Crystal  Space group  Method  Refractive index nc at 589 nm
LiTlMnCl6  P312  ML-r²SCAN+U+rVV10 shifted to the HSE06 gap  2.29
KRhSeS  R3m  ML-r²SCAN shifted to the HSE06 gap  2.94
SrSnTeO6  P312  ML-r²SCAN shifted to the HSE06 gap  1.77
Ag2NiCo2S6  C2/m  ML-r²SCAN shifted to the HSE06 gap  3.75
MgGa2Se4  P-42m  ML-r²SCAN+rVV10 shifted to the HSE06 gap  2.67
Mg2ScTe2Mo3O15  C2/m  ML-r²SCAN+U shifted to the HSE06 gap  2.16
LaMnGeO5  Pbam  ML-r²SCAN+U shifted to the HSE06 gap  2.09
Bi2(CO3)3  Cm  ML-r²SCAN+U shifted to the HSE06 gap  1.92